Estimated by a model fitted to DFT

We ran ML-HSE06 on a complex of substitutional Se on the O sublattice and Sn at a Ga site in β-Ga2O3 and found that its E_B (neutral) is -0.17 eV.
When the nearest-neighbour configuration of one Cu atom in place of a host Hf atom and an empty O lattice site in HfZrO4 [Pc] (an ordered alloy) is calculated with ML-HSE06, the energy released by the reaction Cu_Hf(-1) + v_O(+2) → Cu_Hf–v_O(+1) is 1.6 eV.
We ran surrogate HSE06 on a single La atom replacing Mo in the first coordination shell of the Al_Mo substitutional defect in 2H-MoS2 and found that its pair binding energy for a Fermi level at the valence band's top is 1.33 eV.
When Cu on Be's site next to a vacancy of O in wurtzite BeO [P63mc] is calculated with surrogate HSE06, the binding energy associated with Cu_Be(-1) + v_O(+2) → Cu_Be–v_O(+1) is 3.48 eV.
We ran ML-estimated HSE06 on interstitial Ge diffusion in WS2 [P63/mmc] (bulk 2H, charge 0) and found that its migration barrier is 0.83 eV.
We ran surrogate HSE06 on Sn on Si's site next to a vacancy of Si in beta-Si3N4 and found that its Fermi-level-dependent binding energy at the valence band's top is 1.29 eV.
We ran estimated HSE06 on an extra, interstitial nickel atom beside lanthanum at a silicon site in zircon-type HfSiO4 and found that its pair binding energy at total charge +3 is 0.81 eV.
We ran ML-estimated HSE06 hybrid DFT on substitutional As next to interstitial vanadium in cubic diamond (carbon) and found that its association energy for neutral pair from neutral constituents (positive = bound) is 3.29 eV.